Rough figures, taken from calculations and perturbed at random

| Crystal | System | Functional | Association energy for Sc_Hf (q = 0) + V_O (q = +2) ⇌ (Sc_Hf-V_O) (q = +2) (positive = bound) [eV] |
|---|---|---|---|
| ferroelectric orthorhombic HfO2 | Sc_Hf–V_O center | approximate HSE06 hybrid DFT | 0.22 |